Read every value below as a machine-learned estimate of what the stated method would give, not as a calculation or measurement. Some random noise has been added.

Checked the ML-HSE06 defect-defect binding energy for rhombohedral LaAlO3 containing an extra C atom between lattice sites and Sc substituting for Al as nearest neighbours (remark: all defects neutral) and got about 0.4 eV.
The short answer is that the ML-HSE06 binding energy (energy released when two neutral defects form a neutral pair) for one Zr atom in an interstitial position and a single vanadium interstitial side by side in zinc-blende GaP is 1.31 eV.
[ML-HSE06] The pair binding energy (energy of the isolated neutral defects minus that of the neutral pair) for a pair of adjacent defects in monolayer MoTe2 comprising Bi at a site normally held by Te and the Ni adatom is about 1.2 eV.
In the ML-HSE06 description of the Be_Zr substitutional defect adjacent to the S-on-O substitution in ZrO2 (P21/c), the pair binding energy (neutral charge states, negative if unbound) is 2.1 eV.
Modelling one Bi atom in place of a host O atom immediately neighbouring the Ru interstitial in rutile GeO2 with ML-HSE06, one finds that the complex binding energy (sum of the two neutral formation energies minus that of the neutral pair) is 1.49 eV.
For the neutral binding energy (referenced to the two isolated neutral defects, positive if pairing is favoured) for the nearest-neighbour pair of the Ru interstitial and a single Sr atom replacing Ti in anatase TiO2, the ML-HSE06 value is about 4.4 eV.
The ML-HSE06 association energy (energy released on pairing, with all species neutral) for the nearest-neighbour configuration of substitutional Pd on the B site and an interstitial Fe atom in bulk hexagonal BN is about 2.99 eV.
Within ML-HSE06, the complex binding energy (sum of the two neutral formation energies minus that of the neutral pair) for zinc-blende AlAs containing a single Na atom replacing Al and a vacancy left by a missing As atom as nearest neighbours comes to 3.4 eV.
